Estimates for ideal, clean interfaces

Task: estimate the surrogate r2SCAN+rVV10 result for B6As(01-12) covered by AlTi4N3(0001) (remark: this method failed a lab check: work of separation).
Answer: W_sep 4.87 J/m^2

Q: What does surrogate r2SCAN+rVV10 give for Ag3AsS4(010) covered by β-Co(100) (remark: this method failed a lab check: work of separation)?
A: The W_sep is 2.01 J/m^2.

Q: What does surrogate r2SCAN+rVV10 give for Ir(110) covered by Nb3Pt(100)?
A: The W_sep is 6.16 J/m^2.

Q: What does surrogate r2SCAN+rVV10 give for tetragonal GeO2(110) covered by LaYO3(001)?
A: The W_sep is 2.57 J/m^2.

Task: estimate the surrogate r2SCAN+rVV10 result for the La(001)/Pb-terminated PbTiO3(100) interface (remark: this method failed a lab check: a work of adhesion's change between two substrates).
Answer: W_sep 1.57 J/m^2

Task: estimate the surrogate r2SCAN+rVV10 result for V3Sn(111) covered by Pd2B(110).
Answer: W_sep 3.8 J/m^2

Task: estimate the surrogate r2SCAN+rVV10 result for the Be(0001)/KTaO3(110) interface (remark: this method failed a lab check: a work of adhesion's change between two substrates).
Answer: W_sep 0.97 J/m^2

Q: What does surrogate r2SCAN+rVV10 give for Pm-3m Sc3InN(110) on I41/amd Sn(100)?
A: The W_sep is 1.94 J/m^2.